Rough figures, taken from calculations and perturbed at random

Task: estimate the approximate HSE06 hybrid DFT result for a vacancy–H defect pair (V_As–Hᵢ) in aluminium arsenide.
Answer: binding energy (positive if they attract) (v_As(+1) + H_i(+1) → v_As–H_i(+2)) 1.24 eV

Q: What does approximate HSE06 hybrid DFT give for Cu interstitial migration in boron nitride (P6₃/mmc) (hexagonal, q = +1) (remark: The lowest form's or the saddle's largest moves, in the smaller cell and then in HSE06, add up to over 0.8 Å, so HSE06's value is less sure)?
A: The migration barrier (within the (0 0 1) plane) is 0.41 eV.

Task: estimate the approximate HSE06 hybrid DFT result for a Cl–Zr defect pair (Cl_O–Zr_Al) in alpha-aluminium oxide (remark: Cl_O–Zr_Al(-2) has rearranged away from the named sites; the host may rearrange around Cl_O–Zr_Al(-2); some electrons of Cl_O–Zr_Al(-3) may be the host's own).
Answer: transition level above valence band (-2/-3) 8.03 eV

Q: What does approximate HSE06 hybrid DFT give for N on O's site next to Nb on Hf's site in monoclinic HfO2 (P21/c) (remark: the host may rearrange around N_O–Nb_Hf(+4))?
A: The transition level above valence band (+5/+4) is 0.89 eV.

Q: What does approximate HSE06 hybrid DFT give for a B–O defect pair (B_C–Oᵢ) in 4H-carborundum?
A: The binding energy (positive if they attract) (B_C(+1) + O_i(+1) → B_C–O_i(+2)) is 3.2 eV.

Task: estimate the approximate HSE06 hybrid DFT result for a B–Na defect pair (B_Si–Naᵢ) in elemental silicon.
Answer: binding energy (positive if they attract) (B_Si(-1) + Na_i(+1) → B_Si–Na_i(0)) 0.66 eV

Q: What does approximate HSE06 hybrid DFT give for a Sc–Sc defect pair (Sc_Ga–Sc_Ga) in gallium(III) nitride?
A: The binding energy (positive if they attract) (between neutral defects) is -0.08 eV.

Q: What does approximate HSE06 hybrid DFT give for N replacing O (N_O) in monoclinic gallia?
A: The transition level above valence band (+2/+1) is 1.1 eV.

Q: What does approximate HSE06 hybrid DFT give for an In–N defect pair (In_Sn–N_O) in rutile stannic oxide (P4₂/mnm) (remark: at or just beyond a band edge in HSE06)?
A: The transition level below conduction band (-1/-2) is -0.21 eV.

Q: What does approximate HSE06 hybrid DFT give for Nb on Zr's site next to Si on Zr's site in monoclinic ZrO2 (P21/c)?
A: The binding energy (positive if they attract) (Nb_Zr(+1) + Si_Zr(+1) → Nb_Zr–Si_Zr(+2)) is 0.05 eV.

Task: estimate the approximate HSE06 hybrid DFT result for an Al–Ge defect pair (Al_Y–Ge_Y) in bixbyite yttrium(III) oxide (remark: some electrons of Al_Y–Ge_Y(-3) may be the host's own).
Answer: transition level above valence band (-1/-3) 5.63 eV

Q: What does approximate HSE06 hybrid DFT give for the In–vacancy pair (In_Ge–V_Ge) in germanium?
A: The binding energy (positive if they attract) (In_Ge(-1) + v_Ge(0) + h⁺ → In_Ge–v_Ge(0)) is 1.89 eV.

Q: What does approximate HSE06 hybrid DFT give for a Mg–Sc defect pair (Mg_Al–Sc_Al) in aluminium nitride?
A: The transition level above valence band (0/-1) is 1.08 eV.

Q: What does approximate HSE06 hybrid DFT give for an indium–oxygen divacancy (V_In–V_O) in indium gallium zinc oxide (P2/m) (an ordered alloy)?
A: The binding energy (positive if they attract) (v_In(-2) + v_O(+2) → v_In–v_O(0)) is 2.39 eV.

Q: What does approximate r2SCAN meta-GGA give for Pt interstitial migration in calcium difluoride (Fm-3m) (fluorite-type, q = 0)?
A: The migration barrier (in all three dimensions) is 1.22 eV.

Task: estimate the approximate HSE06 hybrid DFT result for C on Si's site next to interstitial Cu in α-quartz SiO2 (P3221) (remark: C_Si–Cu_i can rearrange into a lower defect).
Answer: binding energy (positive if they attract) (C_Si(0) + Cu_i(0) → C_Si–Cu_i(0)) 1.84 eV

Task: estimate the approximate HSE06 hybrid DFT result for a Mg–W defect pair (Mg_In–W_In) in c-indium sesquioxide.
Answer: binding energy (positive if they attract) (Fermi level at mid-gap) 0.88 eV

Task: estimate the approximate HSE06 hybrid DFT result for Ge on La's site next to Si on La's site in hexagonal La2O3 (P-3m1) (remark: some electrons of Ge_La–Si_La(-4) may be the host's own; Ge_La–Si_La(-4) may not be converged; the host may rearrange around Ge_La–Si_La(-4)).
Answer: binding energy (positive if they attract) (Ge_La(-3) + Si_La(-1) → Ge_La–Si_La(-4)) -0.54 eV

Q: What does approximate r2SCAN meta-GGA give for Se migration by the vacancy mechanism in InP (F-43m) (zinc-blende, on P's site, paired with a vacancy of P, charge 0)?
A: The migration barrier (in all three dimensions) is 2.44 eV.

Q: What does approximate HSE06 hybrid DFT give for a B–H defect pair (B_Be–Hᵢ) in wurtzite beryllia (P6₃mc)?
A: The binding energy (positive if they attract) (B_Be(+1) + H_i(+1) → B_Be–H_i(+2)) is -0.25 eV.